Surrogate-model predictions

ZnTe [F-43m], K on Zn's site next to interstitial H by estimated DFT-HSE06 -> binding energy for Fermi level in the middle of the gap (isolated defects minus complex) 0.78 eV
hafnium silicate [I4₁/amd], Hf monovacancy adjacent to a Na interstitial by ML-predicted DFT-HSE06 (remark: shallow levels aren't counted) -> E(+1/−1) - E_VBM 1.23 eV
quartz (silica) [P3₂21], Ga-on-Si substitution adjacent to a Sr-on-Si substitution by ML-predicted DFT-HSE06 (remark: shallow levels aren't counted) -> E(−2/−3) - E_VBM 4.76 eV
rutile germanium dioxide [P4₂/mnm], I-on-O substitution adjacent to a Co interstitial by ML-DFT-HSE06 -> binding energy for neutral defects (isolated defects minus complex) -0.06 eV